Surrogate-model predictions for real and hypothetical materials.

| Compound | Space group | Functional | Debye temperature (Θ_D) [K] |
|---|---|---|---|
| CuGeSi3As3 | R3m | ML-r2SCAN meta-GGA | 402 |
| SrZn2Cu9O11 | Cm | ML-r2SCAN meta-GGA | 334 |
| Al4Ag6Ge3Ru3O26 | R3 | ML-r2SCAN meta-GGA | 563 |
| Ir5AlGe | P4/mmm | ML-r2SCAN meta-GGA | 358 |
| CsKCu6Te4Au2 | P4/nmm | ML-r2SCAN meta-GGA | 160 |
| Rb2Ca2(CO3)3 | I2_13 | ML-r2SCAN meta-GGA | 351 |
| Zr3Rh4Si4 | Immm | ML-r2SCAN meta-GGA | 477 |
| MgIn2SnN4 | I-42m | ML-r2SCAN meta-GGA | 435 |
| Cs2SrPbSb2 | Ibam | ML-r2SCAN meta-GGA | 113 |
| UGeS | I4/mmm | ML-r2SCAN meta-GGA | 310 |
| K2CdZrSe4 | P-1 | ML-r2SCAN+rVV10 | 199 |
| FeSn2(SiN)6 | P-3 | ML-r2SCAN+rVV10 | 533 |
| CaPtCl6 | P-31c | ML-r2SCAN meta-GGA | 167 |
| SrPdAuIn2 | I-4m2 | ML-r2SCAN meta-GGA | 139 |
| SrLaTiGe4Ir3 | R3m | ML-r2SCAN meta-GGA | 259 |
| ZrNbSe2 | Pnma | ML-r2SCAN meta-GGA | 370 |